Learned estimates of DFT results for known or invented materials (not simulated directly).

Crystal & Symmetry & Case & Theory & Remark & Result \\
\hline
GaNi24As8 & P-3m1 & - & ML-r²SCAN & - & estimated E$_{gap}$ 0.00 eV \\
Sn(101)–1L-MoTe$_{2}$ interface & - & - & ML-r²SCAN+rVV10 with HSE06 band edges & this method failed a lab check & n-type barrier height 0.57 eV \\
KSbO3-type silver bismuthate & - & bismuth vacancy hopping, path: the easiest & ML-r²SCAN on a learned potential's paths & - & E$_{m}$ 1.72 eV \\
stack with a mixed oxide of technetium (50%) and sodium (50%) between amorphous SiO$_{2}$ and amorphous HfO$_{2}$ & - & - & ML-r²SCAN & a learned potential made the glass; this method failed a lab check; the HfO2 is largely crystalline & threshold voltage shift ΔV$_{th}$ -1.076 V \\
SiBSrON glass (33 at.% Si, 2.2 at.% B, 1.5 at.% Sr, 48.8 at.% O and 14.6 at.% N) & - & - & ML-r²SCAN+rVV10 & a learned potential made the glass & tensile modulus 92 GPa \\
RbAg2BO3 & Pnma & (011) surface & ML-r²SCAN+rVV10 & - & ionization energy 4.14 eV \\
SrCa$_{8}$Ir$_{2}$ & C2/m & (201)-oriented surface & ML-r²SCAN & - & WF 2.63 eV \\
Na$_{2}$YAcS$_{4}$ & P2/m & - & ML-r²SCAN+rVV10 & - & hole eff. mass 1.36 m₀ \\
K5PS & P63/mmc & (10-16) surface & ML-r²SCAN+rVV10 & - & ionization energy 1.80 eV \\
largely disordered Zr3Pt on amorphous HfO2 & - & - & ML-r²SCAN & a learned potential made the glass; this method failed a lab check & effective workfunction Φ$_{eff}$ 3.56 eV \\
TaAs2Ru & P4mm & - & ML-r²SCAN & - & formation energy from the elements -0.33 eV/atom \\
RbLaCdS$_{3}$ & Cmcm & samarium-for-lanthanum substitution, optimal growth conditions for forming the defect & ML-r²SCAN+rVV10 with HSE06 band edges & further charges may be stable & formation energy ΔE$_{f}$ with the Fermi level at the center of the bandgap 0.09 eV \\
Bi-Zn-O glass (cation ratio Bi:Zn = 86:14) & - & - & ML-r²SCAN+rVV10 & a learned potential made the glass & tensile modulus 42.5 GPa \\
junction between Cd$_{0.5}$Zn$_{0.5}$Se and InP, strained to InP (001) & - & - & ML-HSE06+SOC & this method failed a lab check & valence band offset E$_{v}$(Zn$_{0.5}$Cd$_{0.5}$Se) − E$_{v}$(InP) -0.36 eV \\
MgNaSb & Cm & - & ML-r²SCAN+rVV10 & - & elastic shear modulus 18.0 GPa \\
silicon tantalum aluminum strontium oxide glass (Si$_{0.45}$Ta$_{0.4}$Al$_{0.11}$Sr$_{0.04}$O$_{2.105}$) & - & - & ML-r²SCAN & a learned potential made the glass & estimated E$_{gap}$ (incl. tail states) 3.87 eV \\